Neural-network predictions

ML-r²SCAN run on orthorhombic VCuLiO₄, neutral vacant vanadium site, under vanadium-rich conditions finished: formation enthalpy = 11.71 eV
ML-HSE run on Ga₂HgTe₄ (C2), neutral vacant tellurium site, under tellurium-rich conditions finished: formation enthalpy = 1.72 eV
ML-r²SCAN run on Ba₃Ge₅ (Cmcm), neutral vacant barium site, under barium-rich conditions finished: formation enthalpy = 2.60 eV
ML-r²SCAN run on CaGe₄O₉ (P321), neutral vacant oxygen site, under oxygen-rich conditions finished: formation enthalpy = 3.37 eV
ML-r²SCAN run on RhCuAs (P-62m), neutral vacant rhodium site, under rhodium-rich conditions finished: formation enthalpy = 0.54 eV
ML-r2SCAN+rVV10 run on Bi₇Sn₇CuSe₁₈ (P2₁/m), neutral vacant selenium site, under selenium-rich conditions finished: formation enthalpy = 1.49 eV
ML-r2SCAN+rVV10 run on Mg₂Ba₂As₃ (C2), neutral vacant magnesium site, under magnesium-rich conditions finished: formation enthalpy = 2.98 eV
ML-r²SCAN run on Li2AcFeNi3Pd4 (P1), neutral Ni vacancy, Ni-rich finished: formation enthalpy = 0.71 eV
ML-r²SCAN run on Ni₃YS₄ (Pm-3n), neutral vacant yttrium site, under yttrium-rich conditions finished: formation enthalpy = 5.41 eV
ML-r2SCAN+rVV10 run on AgTlI₃ (P2₁/c), neutral vacant iodine site, under iodine-rich conditions finished: formation enthalpy = 1.15 eV
ML-r²SCAN run on Au₃Y₄Ge (Pmm2), neutral vacant gold site, under gold-rich conditions finished: formation enthalpy = 2.06 eV
ML-r²SCAN run on FeAg₂GeSe₄ (Pmn2₁), neutral vacant selenium site, under selenium-rich conditions finished: formation enthalpy = 1.85 eV
ML-r²SCAN run on Mn₃Ti₄Y₈N₁₅ (Pmmn), neutral vacant nitrogen site, under nitrogen-rich conditions finished: formation enthalpy = 1.62 eV
ML-r²SCAN run on K₃SbV₂O₈ (Pnnm), neutral vacant oxygen site, under oxygen-rich conditions finished: formation enthalpy = 4.45 eV
ML-r²SCAN run on AlNaGeSe₄ (C2), neutral vacant selenium site, under selenium-rich conditions finished: formation enthalpy = 1.67 eV
ML-r²SCAN run on V₄AgO₁₀ (Cm), neutral vacant oxygen site, under oxygen-rich conditions finished: formation enthalpy = 1.88 eV